# Machine-learning estimates for known or invented materials (not calculations)

ML-DFT-HSE06 predicts that a (001)-oriented surface of tetragonal Ba2SrGa2O6 (I4/mmm) (from the bulk band edges) has an ionization potential (IP) of 4.2 eV.
ML-DFT-HSE06 predicts that a (010)-oriented surface of triclinic K2InVCl6 (P-1) (from the bulk band edges) has an ionization potential (IP) of 5.6 eV.
ML-DFT-HSE06 predicts that a (10-10)-oriented surface of hexagonal europium(III) chloride (P63/m) (from the bulk band edges) has an ionization potential (IP) of 8.8 eV.
ML-r²SCAN+U predicts that a (111)-oriented surface of monoclinic Ge2VO6 (C2/c) (from the bulk band edges) has an ionization potential (IP) of 6.8 eV.
ML-DFT-HSE06 gives the (31-1) surface of Ba2Sn3O8 (C2/m) (from the bulk band edges) an ionization potential (IP) of 7.0 eV.
ML-DFT-r2SCAN gives a (0001)-oriented surface of rhombohedral PdGa2O5 (R-3m) (from the bulk band edges) an ionization potential (IP) of 8.3 eV.
ML-DFT-HSE06 predicts that a (010)-oriented surface of monoclinic SrSnO2 (P21/c) (from the bulk band edges) has an ionization potential (IP) of 4.3 eV.
ML-DFT-r2SCAN predicts that a (110)-oriented surface of orthorhombic In2Pt4Se11 (Fmm2) (from the bulk band edges) has an ionization potential (IP) of 5.5 eV.